- CuAu(101)/Li2O(110) (antifluorite structure) stack: ML-r²SCAN+rVV10 with HSE06 band edges electron barrier 3.96 eV
- Ni(001)/NaCl(110) (rock salt structure) stack: ML-r²SCAN+rVV10 with HSE06 band edges electron barrier 2.27 eV
- CuZn(110)/Sr2TiO4(001) (K2NiF4 structure) stack: ML-r²SCAN+rVV10 with HSE06 band edges electron barrier 0.90 eV
- Ni(111)/NaTaO3(001) (orthorhombic perovskite structure) stack: ML-r²SCAN+rVV10 with HSE06 band edges electron barrier 0.38 eV
- Sn(100)/HfGeO4(001) (scheelite structure) stack: ML-r²SCAN+rVV10 with HSE06 band edges electron barrier 1.59 eV
- Sn(100) on YAlO3(001) (orthorhombic perovskite structure): ML-r²SCAN+rVV10 with HSE06 band edges electron barrier 3.44 eV
- Bi(0001)/MgTiO3(0001) (ilmenite structure) stack: ML-r²SCAN+rVV10 with HSE06 band edges electron barrier 2.55 eV
- Au(111)/Li2SiO3(100) (lithium metasilicate structure) stack: ML-r²SCAN+rVV10 with HSE06 band edges electron barrier 4.54 eV
- Na(110)/Nb2O5(111) (B-type pentoxide structure) stack: ML-r²SCAN+rVV10 with HSE06 band edges electron barrier 0.21 eV
- Pt(001) on Na2O(111) (antifluorite structure): ML-r²SCAN+rVV10 with HSE06 band edges electron barrier 2.57 eV
- Os(0001)/La-terminated La2SiO5(010) (X1 oxyorthosilicate structure) stack: ML-r²SCAN+rVV10 with HSE06 band edges electron barrier 2.72 eV
- Au(111)/ThO2(111) (fluorite structure) stack: ML-r²SCAN+rVV10 with HSE06 band edges electron barrier 3.35 eV
- Nb(110)/TeO2(100) (paratellurite structure) stack: ML-r²SCAN+rVV10 with HSE06 band edges electron barrier 1.78 eV
- Ni(111)/BeO(10−10) (wurtzite structure) stack: ML-r²SCAN+rVV10 with HSE06 band edges electron barrier 5.39 eV
- Ni(001)/K-terminated KMgF3(001) (cubic perovskite structure) stack: ML-r²SCAN+rVV10 with HSE06 band edges electron barrier 5.58 eV
- Ca(111)/WO3(001) (monoclinic tungsten trioxide structure) stack: ML-r²SCAN+rVV10 with HSE06 band edges electron barrier 0.06 eV